Machine-learning estimates for possibly hypothetical materials

ML-r2SCAN+rVV10 run on amorphous Hf54La46 oxynitride with 41% N (remark: a learned potential made the glass) finished: modulus of elasticity = 105 GPa
ML-r2SCAN+rVV10 run on amorphous Ge15P11Se74 (remark: a learned potential made the glass) finished: modulus of elasticity = 13.7 GPa
ML-r2SCAN+rVV10 run on Hf₀.₆₇Al₀.₃₃O₁.₂₀₂N₀.₄₂₂ glass (remark: a learned potential made the glass) finished: modulus of elasticity = 164 GPa
ML-r2SCAN+rVV10 run on Si₀.₇₅La₀.₁₃B₀.₁₂O₀.₈₉₉N₀.₆₅₁ glass (remark: a learned potential made the glass) finished: modulus of elasticity = 113 GPa
ML-r2SCAN+rVV10 run on 73.2ZrO₂–22K₂O–4.9CaO glass (mol%) (remark: a learned potential made the glass) finished: modulus of elasticity = 72 GPa
ML-r2SCAN+rVV10 run on 87.6TiO₂–12.4P₂O₅ glass (mol%) (remark: a learned potential made the glass) finished: modulus of elasticity = 93 GPa
ML-r2SCAN+rVV10 run on amorphous B64La36 oxide (remark: a learned potential made the glass) finished: modulus of elasticity = 67 GPa
ML-r2SCAN+rVV10 run on amorphous P28Ga29In13Sn30 (remark: a learned potential made the glass) finished: modulus of elasticity = 58 GPa
ML-r2SCAN+rVV10 run on amorphous Sb44Ge37Si19 oxide (remark: a learned potential made the glass) finished: modulus of elasticity = 58 GPa
ML-r2SCAN+rVV10 run on Ge₅₆Te₄₄ glass (remark: a learned potential made the glass) finished: modulus of elasticity = 34.5 GPa
ML-r2SCAN+rVV10 run on 75CaO–15.5Bi₂O₃–3.6Al₂O₃–6SiO₂ glass (mol%) (remark: a learned potential made the glass) finished: modulus of elasticity = 60 GPa
ML-r2SCAN+rVV10 run on Si₀.₈₄Nb₀.₁₆O₁.₅₃₉N₀.₃₆₁ glass (remark: a learned potential made the glass) finished: modulus of elasticity = 90 GPa
ML-r2SCAN+rVV10 run on amorphous Ta92Ca8 oxynitride with 90% N (remark: a learned potential made the glass) finished: modulus of elasticity = 153 GPa
ML-r2SCAN run on amorphous W70Zr16Ta14 (remark: a learned potential made the glass; the modulus is about 15% above a fully relaxed glass's) finished: modulus of elasticity = 167 GPa
ML-r2SCAN+rVV10 run on amorphous Zr95Hf5 oxynitride with 39% N (remark: a learned potential made the glass) finished: modulus of elasticity = 152 GPa
ML-r2SCAN run on Si₄₆Co₂₈B₂₆ glass (remark: a learned potential made the glass; the modulus is about 15% above a fully relaxed glass's) finished: modulus of elasticity = 159 GPa
ML-r2SCAN+rVV10 run on amorphous Si50B37N13 at 2.368 g/cm³ (remark: a learned potential made the glass) finished: modulus of elasticity = 152 GPa
ML-r2SCAN+rVV10 run on 73.7HfO₂–11.7La₂O₃–10.1SiO₂–4.5ZrO₂ glass (mol%) (remark: a learned potential made the glass) finished: modulus of elasticity = 121 GPa
ML-r2SCAN+rVV10 run on Al₃₈Ge₃₄Te₂₈ glass (remark: a learned potential made the glass) finished: modulus of elasticity = 60 GPa
ML-r2SCAN+rVV10 run on 74SiO₂–16MgO–10ZrO₂ glass (mol%) (remark: a learned potential made the glass) finished: modulus of elasticity = 74 GPa
ML-r2SCAN+rVV10 run on Sb₂₁Si₆Se₇₃ glass (remark: a learned potential made the glass) finished: modulus of elasticity = 16.5 GPa
ML-r2SCAN run on glassy Si₂₇Co₆₀Cu₁₃ (remark: a learned potential made the glass; the modulus is about 15% above a fully relaxed glass's) finished: modulus of elasticity = 164 GPa
ML-r2SCAN+rVV10 run on 44.2SiO₂–39.5SrO–16.3B₂O₃ glass (mol%) (remark: a learned potential made the glass) finished: modulus of elasticity = 54 GPa
ML-r2SCAN+rVV10 run on amorphous As13Ta19Se68 (remark: a learned potential made the glass) finished: modulus of elasticity = 24.0 GPa
ML-r2SCAN+rVV10 run on As₇Se₆₃S₃₀ glass (remark: a learned potential made the glass) finished: modulus of elasticity = 10.9 GPa
ML-r2SCAN+rVV10 run on B₄₂C₃₂Ta₁₉O₇ glass (2.024 g/cc) (remark: a learned potential made the glass) finished: modulus of elasticity = 189 GPa
ML-r2SCAN+rVV10 run on Si₀.₄₅Al₀.₂₆B₀.₁₅P₀.₁₄O₀.₉₁₃N₀.₆₃₅ glass (remark: a learned potential made the glass) finished: modulus of elasticity = 135 GPa
ML-r2SCAN run on glassy Zr₃₂Ti₄₃Ni₂₅ (remark: a learned potential made the glass; the modulus is about 15% above a fully relaxed glass's) finished: modulus of elasticity = 81 GPa
ML-r2SCAN+rVV10 run on 78.8GeO₂–15.2B₂O₃–6.1La₂O₃ glass (mol%) (remark: a learned potential made the glass) finished: modulus of elasticity = 49.9 GPa
ML-r2SCAN+rVV10 run on amorphous As70Al20In10 oxide (remark: a learned potential made the glass) finished: modulus of elasticity = 56 GPa
ML-r2SCAN+rVV10 run on 37Ga₂O₃–63GeO₂ glass (mol%) (remark: a learned potential made the glass) finished: modulus of elasticity = 83 GPa
ML-r2SCAN+rVV10 run on amorphous Sn59Sb28Zn13 oxide (remark: a learned potential made the glass) finished: modulus of elasticity = 116 GPa